ML estimates for materials that may not exist (not first-principles results):

[ML-r²SCAN+U] SrFe2(PO4)2 (space group P2_1/c, No. 14), neutral missing O atom, O-rich limit: E_f = 4.77 eV
[ML-r²SCAN] Li4V12O17 (space group P-6m2, No. 187), neutral missing O atom, O-rich limit: E_f = 5.31 eV
[ML-r²SCAN] NiZr6C3 (space group P21/m), neutral C vacancy, C-rich: E_f = 2.34 eV
[ML-r²SCAN] CaMo2O7 (space group P2_1, No. 4), neutral missing O atom, O-rich limit: E_f = 4.13 eV